# Surrogate-model predictions for real and hypothetical materials

- Ni2Sc2O5 (Pbam): ML-r2SCAN+U formation energy -2.6 eV per atom
- orthorhombic Ca10Cr11CoSe3O52 (P222): ML-r2SCAN+U and HSE06 static dielectric constant 9
- ErZn12/InAlAs2(001) Schottky junction: ML-r2SCAN with HSE06 band edges (remark: this method failed a lab check; 4f levels left out) electron barrier 0.4 eV
- a-Zr0.8Si0.2O2 deposited on GaN: ML-r2SCAN with hybrid band edges (remark: a learned potential made the glass; this method failed a lab check) electron barrier 1.8 eV
- hexagonal K3GePt22 (P-6m2), neutral Pt vacancy (VPt), platinum-rich environment: ML-r2SCAN formation energy 0.1 eV
- Fe(110) on Y2Si2O7(111) (thortveitite structure): ML-r2SCAN+rVV10 with HSE06 band edges electron barrier 2.2 eV
- trigonal SrMg2Sb2(0001)/hexagonal CdSe(10-10) interface: ML-r2SCAN+rVV10 (remark: this method failed a lab check) work of separation 0.7 J/m²
- W2NbO2C (Amm2), (010) surface: ML-r2SCAN surface energy 1.8 J/m²
- orthorhombic barium calcium zinc oxide BaCa2ZnO4 (Cmcm), (130) face, from the bulk band edges: ML-r2SCAN ionization potential 4.0 eV
- a-Ge23Sb4Se73: ML-r2SCAN+rVV10 (remark: a learned potential made the glass) density 4.2 g/cm³
- cubic cadmium zinc sulfide CdZn3S4 (P-43m), (110) face, from the bulk band edges: ML-HSE06 ionization potential 6.7 eV
- amorphous 77Ga2O3–12.4ZrO2–10.6BaO (mol%): ML-r2SCAN+rVV10 (remark: a learned potential made the glass) Young's modulus 107 GPa
- β-Al0.25Ga1.75O3/β-Al1.25In0.25Ga0.5O3 heterojunction, pseudomorphic on β-AlGaO3(010): an ML model of a dielectric-dependent hybrid+SOC (remark: this method failed a lab check) electron barrier from the first layer into the second 0.5 eV
- amorphous B56La29Si15 oxide: ML-r2SCAN+rVV10 (remark: a learned potential made the glass) Young's modulus 62 GPa
- orthorhombic La2Be2SiO7 (Fddd): ML-r2SCAN (remark: without LO-TO splitting) highest zone-center phonon frequency 1000 cm⁻¹
- R-3c LaAlO3(10-14) on Fd-3m ZnGa2O4(100): ML-r2SCAN+rVV10 with HSE06 band edges valence offset (film less substrate) 0.5 eV
- tetragonal lanthanum manganese nitride La5Mn3N8 (P4/mmm), (212) face: ML-r2SCAN surface energy 1.2 J/m²
- orthorhombic Sr2Ge(100)/cubic ZrN(100) interface: ML-r2SCAN+rVV10 (remark: this method failed a lab check) work of separation 0.9 J/m²
- CaHfAs2 (R-3m), As migration by the vacancy mechanism, path: the easiest: ML-r2SCAN on a learned potential's paths migration barrier 2.2 eV
- hexagonal Ti(0001)/fcc Cu(100) interface: ML-r2SCAN+rVV10 (remark: this method failed a lab check) work of separation 4.2 J/m²
- tetragonal magnesium zinc vanadium oxide Mg6ZnVO8 (P4/mmm): ML-r2SCAN+U hole mass 6 m_e
- monoclinic Ta-Nb-Ir-W compound Ta3Nb3IrW5 (C2/m), (310) face: an ML model of the study of adsorption in HSE06 (starting from r2SCAN's structures) adsorption energy of H by HSE06 -1.1 eV
- In2IrZn2 (C2/m): ML-r2SCAN plasma frequency 5.1 eV
- cubic IrP3(110)/monoclinic ScNbO4(110) interface: ML-r2SCAN+rVV10 (remark: this method failed a lab check) work of separation 1.2 J/m²
- cubic scandium cobalt gold oxide ScCo4Au3O12 (Im-3): ML-HSE06 predicted band gap 2.8 eV
- hexagonal Ti-Cu-Ga compound Ti2Cu3Ga (P6_3/mmc): ML-r2SCAN predicted band gap 0.0 eV
- triclinic manganese niobium copper oxide MnNbCu2O6 (P-1), neutral O vacancy (VO), oxygen-rich environment: ML-r2SCAN formation energy 2.8 eV
- BiIr2O7 (Pmm2): ML-r2SCAN+rVV10 formation energy -0.9 eV per atom
- amorphous 54SiO2–24ZrO2–22HfO2 (mol%): ML-r2SCAN+rVV10 (remark: a learned potential made the glass) density 4.4 g/cm³
- triclinic silver vanadium fluoride AgV2F7 (P-1): ML-r2SCAN formation energy -2.9 eV per atom
- InAs/In0.125Al0.75Ga0.125As0.5Sb0.5 heterojunction, pseudomorphic on InP(001): ML-HSE06+SOC (remark: this method failed a lab check) electron barrier from the first layer into the second 1.2 eV
- amorphous 53Al2O3–17.9B2O3–18.8ZrO2–10.3CaO (mol%): ML-r2SCAN+rVV10 (remark: a learned potential made the glass) formation energy -3.1 eV/atom